{"compound": "CuRhO2 (10-14) (R-3m) on GaGeTe (0001) (R-3m)", "method": "ML-r2SCAN+rVV10", "remark": "this method failed a lab check", "work of separation W_sep [J/m^2]": 0.72}